Machine-learning estimates, not calculations

monoclinic ZrO2 (space group P2_1/c), Fe–vacancy complex (Fe(Zr)–Vac(Zr)) / surrogate HSE06 / E_bind for Fermi energy at mid-gap (energy released on pairing): -0.47 eV
zinc-blende ZnS (space group F-43m), Li on Zn's site next to Se on S's site / estimated HSE06 / E_bind for Li(Zn)[-1] + Se(S)[0] -> (Li(Zn)-Se(S))[-1] (energy released on pairing): 0.11 eV
α-quartz SiO2 (space group P3_221), Li–O complex (Li(i)–O(i)) / ML-predicted HSE06 / E_bind for Li(i)[+1] + O(i)[0] -> (Li(i)-O(i))[+1] (energy released on pairing): 0.24 eV
monoclinic InGaZnO4 (space group P2/m), La–Zn complex (La(In)–Zn(Ga)), chemically ordered alloy / estimated HSE06 (remark: shallow levels aren't counted) / charge-state transition level (0/+1) referenced to the VBM: 0.22 eV
monoclinic HfO2, B–Lu complex (B(Hf)–Lu(Hf)) / ML-HSE06 / E_bind for neutral pair from neutral constituents (energy released on pairing): 1.39 eV
zinc-blende SiGe, Sb–H complex (Sb(Si)–H(i)), chemically ordered alloy / ML-HSE06 / E_bind for Sb(Si)[+1] + H(i)[-1] -> (Sb(Si)-H(i))[0] (energy released on pairing): 0.55 eV
wurtzite AlN, B–P complex (B(Al)–P(Al)) / ML-predicted HSE06 / E_bind for Fermi energy at the valence band edge (energy released on pairing): -0.23 eV
4H-SiC, Ge–H complex (Ge(Si)–H(i)) / estimated HSE06 / E_bind for neutral pair from neutral constituents (energy released on pairing): 0.01 eV
corundum (Al2O3), Cl–Sn complex (Cl(O)–Sn(Al)) / ML-predicted HSE06 / E_bind for Fermi energy at the valence band edge (energy released on pairing): -0.41 eV
α-quartz GeO2, interstitial Fe diffusion, q=0 / ML-estimated r2SCAN / migration barrier: 0.4 eV
tetragonal rutile SnO2, Y–N complex (Y(Sn)–N(i)) / ML-HSE06 / E_bind for Y(Sn)[0] + N(i)[+2] -> (Y(Sn)-N(i))[+2] (energy released on pairing): 1.61 eV
zinc-blende GaP (space group F-43m), defect pair of Ga-site Na and vanadium at an interstitial site / ML-HSE06 / E_bind for neutral pair from neutral constituents (energy released on pairing): 3.59 eV
diamond cubic Si (space group Fd-3m), Mn–Co complex (Mn(Si)–Co(i)) / ML-HSE06 / E_bind for neutral pair from neutral constituents (energy released on pairing): 1.06 eV
β-Si3N4, interstitial Zn diffusion, q=+2 / ML-r2SCAN / migration barrier: 0.04 eV
diamond (C), Si–Ni complex (Si(C)–Ni(i)) / ML-predicted HSE06 / E_bind for Si(C)[0] + Ni(i)[0] -> (Si(C)-Ni(i))[0] (energy released on pairing): 0.25 eV
cubic BN, Be–F complex (Be(B)–F(i)) / ML-estimated HSE06 / E_bind for Be(B)[-1] + F(i)[-1] -> (Be(B)-F(i))[-2] (energy released on pairing): -0.48 eV
cuprite (Cu2O), Ge–Nb complex (Ge(Cu)–Nb(Cu)) / ML-estimated HSE06 (remark: shallow levels aren't counted) / charge-state transition level (+2/+3) referenced to the VBM: 0.41 eV
cubic CaF2, P–Li complex (P(Ca)–Li(i)) / ML-HSE06 / E_bind for neutral pair from neutral constituents (energy released on pairing): 4.18 eV
wurtzite GaN (space group P63mc), Mo on Ga's site next to interstitial Co / surrogate HSE06 / E_bind for Mo(Ga)[+2] + Co(i)[+2] -> (Mo(Ga)-Co(i))[+4] (energy released on pairing): -1.45 eV
rutile (TiO2), La–H complex (La(Ti)–H(i)) / ML-estimated HSE06 / E_bind for La(Ti)[0] + H(i)[+1] -> (La(Ti)-H(i))[+1] (energy released on pairing): 0.05 eV
zinc-blende AlAs (space group F-43m), Mo–Fe complex (Mo(Al)–Fe(i)) / surrogate HSE06 / E_bind for Mo(Al)[+1] + Fe(i)[+1] -> (Mo(Al)-Fe(i))[+2] (energy released on pairing): -0.06 eV